A fitted model's guesses for possibly hypothetical materials.

[ML-r2SCAN] tetragonal Al (I41/amd), Ag in dilute solid solution: ΔH_sol (elemental solute reference) = 0.2 eV
[ML-r2SCAN] Mn (I-43m), dilute Si solute: ΔH_sol (elemental solute reference) = -1.0 eV
[ML-r2SCAN] cubic Cu (Fm-3m), Zn in dilute solid solution: ΔH_sol (elemental solute reference) = -0.3 eV
[ML-r2SCAN] hexagonal Sc (P6/mmm), Fe in dilute solid solution: ΔH_sol (elemental solute reference) = 0.7 eV